Values estimated by a neural network for known or invented materials:

When non-crystalline Ga$_{24}$As$_{10}$Te$_{36}$S$_{30}$ is calculated with an ML model of a learned potential, the specific mass is 4.52 g/cm³.
We ran ML-DFT (r2SCAN) on the Pd/AlN (0001) contact and found that its interfacial energy per unit area (γ$_{int}$) is 1.65 J/m².
When Cs$_6$Rb$_3$Mo$_{15}$AsO$_{52}$ in #173 is calculated with ML-hybrid DFT (HSE06), the ε$_{inf}$ is 3.11.
We ran ML-r2SCAN+U on NiGeF$_6$ in #148 and found that its estimated band gap is 5.15 eV.
We ran ML-DFT (r2SCAN) on HfTaPd$_6$ in #194 and found that its shear modulus is 93 GPa.
We ran ML-DFT (r2SCAN) on V$_5$MoCr$_6$ in #10 and found that its estimated band gap is 0.00 eV.
We ran ML-r2SCAN+rVV10 with HSE06 band edges on monolayer PtSe2 on Al(110) (remark: this method failed a lab check) and found that its n-SBH is 0.86 eV.
We ran ML-HSE06 with spin–orbit coupling on InAs/Zn0.375Cd0.625S0.9375Se0.0625 on GaAs(001) (remark: this method failed a lab check) and found that its CBO (second layer relative to the first layer) is 0.38 eV.
We ran an ML model of a dielectric-dependent hybrid with spin–orbit coupling on the interface of K$_{0.5}$Na$_{0.5}$TaO$_3$ with BiScO$_3$, pseudomorphic on KTaO$_3$(001) (remark: this method failed a lab check) and found that its CBO (second layer relative to the first layer) is 0.59 eV.
We ran ML-r2SCAN+rVV10 on the monolayer MoSe$_2$/Pt$_3$Sn (111) interface and found that its work of separation without relaxation is 0.92 J/m².
When the a-SiO$_2$/a-HfO$_2$ interface with Ac–Ta oxide interlayer (cation ratio 75:25) is calculated with ML-DFT (r2SCAN) (remark: a learned potential made the glass; this method failed a lab check; the HfO2 is largely crystalline), the ΔVt is -0.496 V.
We ran ML-r2SCAN+rVV10 on Na$_3$Sc$_3$TeSe$_8$ in #166 and found that its estimated band gap is 1.43 eV.
We ran ML-DD-RSH-CAM on Sr vacancy in Sr2SnSe5 in P31m (remark: further charges may be stable) and found that its (0/-) acceptor level above the valence band is 0.79 eV.
We ran ML-DFT (r2SCAN) on La$_2$Ag$_2$Zn$_3$ in #2 and found that its shear modulus is 18.7 GPa.
We ran ML-r2SCAN+rVV10 on P63/mmc GaS(0001) on Cmcm Ta3N5(001) (remark: this method failed a lab check) and found that its ideal work of separation (W$_{sep}$) is 0.43 J/m².
When non-crystalline Ga$_5$As$_{26}$Se$_{69}$ is calculated with an ML model of a learned potential, the specific mass is 4.28 g/cm³.